Surrogate-model predictions

Calculations on Y substituting for Ca next to interstitial Cl in fluorite CaF2 with ML-HSE06 (remark: shallow levels aren't counted) yield a 0/-2 thermodynamic level below the CBM of 0.3 eV.
Calculations on the first-neighbour pair formed by P occupying one Ga site and the Sr_In substitutional defect in crystalline InGaZnO4, with Ga and Zn ordered in rows with ML-predicted HSE06 (remark: shallow levels aren't counted) yield a +2/+1 charge-state transition energy above the VBM of 0.01 eV.